Calculated results with some random noise added

When Sc at a site normally held by Ti next to the Na_Sr substitutional defect in tetragonal SrTiO3 in I4/mcm is calculated with approximate HSE06 (remark: sensitive to the host's soft mode; the perfect host can distort, which the reference lacks), the defect-pair binding energy for Na_Sr(-1) + Sc_Ti(-1) → Na_Sr–Sc_Ti(-2) is 0.26 eV.
We ran approximate HSE06 on Si substituting for Al next to an extra, interstitial N atom in wurtzite AlN (remark: the host may rearrange around Si_Al–N_i(-2)) and found that its transition level above valence band (0/-2) is 4.73 eV.
We ran approximate r2SCAN on the -2 state of the Zr_Al–V_Al complex in AlAs (zinc-blende) and found that its migration barrier (in all three dimensions) is 2.04 eV.
We ran approximate HSE06 on C on O's site next to Mg on Hf's site in monoclinic HfO2 in P21/c and found that its E_C − ε(-2/-4) is 1.84 eV.
When substitutional C on the N sublattice beside substitutional B on the N sublattice in hexagonal BN is calculated with approximate HSE06 (remark: B_N–C_N(-3) may not be converged), the thermodynamic charge transition level (-2/-3) from the valence band is 5.18 eV.
When the C_Al-Ga_Al pair in alpha-Al2O3 in R-3c is calculated with approximate HSE06, the pair binding energy at total charge +1 is -0.09 eV.
We ran approximate HSE06 on a complex of Ta on the Zr site and an Y atom occupying a Zr site in monoclinic ZrO2 in P21/c and found that its binding energy (positive if they attract) (Ta_Zr(0) + Y_Zr(-1) → Ta_Zr–Y_Zr(-1)) is -0.22 eV.
When the first-neighbour pair formed by a single Pt atom replacing Si and the Na interstitial in diamond cubic Si in Fd-3m is calculated with approximate HSE06, the thermodynamic charge transition level (+1/0) from the valence band is 0.73 eV.